Estimates for ideal, clean interfaces

Mg(0001) in contact with TiSi-terminated Ti₅Si₃(0001); estimated r²SCAN+rVV10 (remark: this method has passed no lab check, and failed one on pairs that react); work of separation: 1.8 J/m²
tetragonal YSi₂(101)/Cu₂CdSiS₄(010) interface; estimated r²SCAN+rVV10 (remark: this method failed a lab check: work of separation); work of separation: 1 J/m²
R-3m PtCoO2(0001) on Pm-3m LuMg(110); estimated r²SCAN+rVV10; work of separation: 6.1 J/m²
Mo₅Ge₃(110)/Cu₂GeTe₃(121) interface; estimated r²SCAN+rVV10; work of separation: 2.4 J/m²
CoAl(110)/InP(110) interface; estimated r²SCAN+rVV10 (remark: this method failed a lab check: work of separation); work of separation: 2.2 J/m²
TaSe₃(001)/Sr₂SnS₄(100) interface; estimated r²SCAN+rVV10 (remark: this method failed a lab check: work of separation); work of separation: 0.4 J/m²
TaMoN(001)/PbTe(100) interface; estimated r²SCAN+rVV10 (remark: this method failed a lab check: work of separation); work of separation: 0.9 J/m²
P63/mmc Hf(0001) on P6422 TaSi2(0001); estimated r²SCAN+rVV10; work of separation: 4.6 J/m²
Cr(100)/RbYS₂(10-14) interface; estimated r²SCAN+rVV10 (remark: this method failed a lab check: work of separation); work of separation: 0.8 J/m²
ZrRu(110)/cubic ZnS(110) interface; estimated r²SCAN+rVV10 (remark: this method failed a lab check: work of separation); work of separation: 2.3 J/m²
Sc₅Ge₃(10-10)/MoB₂(10-14) interface; estimated r²SCAN+rVV10; work of separation: 3.6 J/m²
Al(001) on Si-ended CoSi(111) (FeSi structure); estimated r²SCAN+rVV10 (remark: this method has passed no lab check, and failed one on pairs that react); work of separation: 3.1 J/m²
Fe(100)/SiC₂N₄(100) interface; estimated r²SCAN+rVV10 (remark: this method failed a lab check: work of separation); work of separation: 1.7 J/m²
CoSi₂(110)/TeO₃(01-12) interface; estimated r²SCAN+rVV10 (remark: this method failed a lab check: work of separation); work of separation: 4.4 J/m²
V₂C(111)/Ta₂C(01-11) interface; estimated r²SCAN+rVV10; work of separation: 4.5 J/m²
PbSe(110)/AgInSe₂(110) interface; estimated r²SCAN+rVV10; work of separation: 0.8 J/m²
TiAl(001)/Ca₃PN(110) interface; estimated r²SCAN+rVV10 (remark: this method failed a lab check: work of separation); work of separation: 0.9 J/m²
Fm-3m Co2MnSn(100) on P63/mmc V2AlC(0001); estimated r²SCAN+rVV10; work of separation: 5.2 J/m²
Cmcm ScGe(111) on I41/a CaZnF4(001); estimated r²SCAN+rVV10 (remark: this method failed a lab check: work of separation); work of separation: 1.2 J/m²
TiRu(100)/Bi(0001) interface; estimated r²SCAN+rVV10; work of separation: 2.4 J/m²
SrGa₄(103)/Mo₃B₂(100) interface; estimated r²SCAN+rVV10; work of separation: 2.8 J/m²
I4/mmm In(110) on Pm-3n Nb3Sn(100); estimated r²SCAN+rVV10; work of separation: 2.6 J/m²
CoPt(101)/TiO₂(110) [P4₂/mnm] interface; estimated r²SCAN+rVV10 (remark: this method failed a lab check: work of separation); work of separation: 0.8 J/m²
Ca(001) in contact with TaC(110); estimated r²SCAN+rVV10 (remark: this method has passed no lab check, and failed one on pairs that react); work of separation: 3.1 J/m²
Pm-3m CoAl(110) on I-42d CuGaSe2(110); estimated r²SCAN+rVV10 (remark: this method failed a lab check: work of separation); work of separation: 1.7 J/m²
BaSrTi₂O₆(110) [perovskite (100)]/Na₂Se(111) interface; estimated r²SCAN+rVV10; work of separation: 1 J/m²
P63/mcm Zr5Si3(10-10) on Fm-3m Fe3Al(100); estimated r²SCAN+rVV10; work of separation: 3.9 J/m²
TiGa₃(001)/Mo₃Si(100) interface; estimated r²SCAN+rVV10; work of separation: 3.9 J/m²
RbLaO₂(0001)/cubic GeTe(111) interface; estimated r²SCAN+rVV10; work of separation: 0.3 J/m²
KAuO₂(010)/Mg₃NF₃(100) interface; estimated r²SCAN+rVV10; work of separation: 0.4 J/m²
Fm-3m Pb(110) on P63/mmc Ru(0001); estimated r²SCAN+rVV10; work of separation: 2.5 J/m²
Hf₂N₂S(0001)/Li₂O(111) interface; estimated r²SCAN+rVV10; work of separation: 0.4 J/m²